Formula; Functional; Remark; Work of separation W_sep [J m-2]
cubic Nb₃Pt(111)/cubic PbS(111); ML-r2SCAN+rVV10; this method failed a lab check; 2.78
tetragonal BaTiO₃(100)/chalcopyrite AgAlTe₂(110); ML-r2SCAN+rVV10; this method failed a lab check; 0.77